Estimates for ideal, clean interfaces

tetragonal BaZrN2(001) covered by monoclinic Al2O3(100) | surrogate r2SCAN+rVV10 | ideal work of separation (W_sep): 0.68 J m-2
P4/nmm SnO(001) on Cmce Ba2PdF6(100) | surrogate r2SCAN+rVV10 | ideal work of separation (W_sep): 0.29 J m-2
trigonal SrMg2N2(0001) covered by orthorhombic ScSi(010) | surrogate r2SCAN+rVV10 (remark: this method failed a lab check: work of separation) | ideal work of separation (W_sep): 1.26 J m-2
hexagonal LaGa2(0001) covered by hexagonal SrAg5(0001) | surrogate r2SCAN+rVV10 | ideal work of separation (W_sep): 2.05 J m-2
fcc Cu(111) covered by face-centered cubic Pt(110) | surrogate r2SCAN+rVV10 | ideal work of separation (W_sep): 4 J m-2
orthorhombic La3TaO7(100) covered by hexagonal NiSb(10-10) | surrogate r2SCAN+rVV10 (remark: this method failed a lab check: work of separation) | ideal work of separation (W_sep): 0.65 J m-2
tetragonal TaTe4(100) covered by δ-TaNi3(010) | surrogate r2SCAN+rVV10 | ideal work of separation (W_sep): 2.29 J m-2
cubic PtAl(100) covered by orthorhombic PdGe(101) | surrogate r2SCAN+rVV10 | ideal work of separation (W_sep): 2.3 J m-2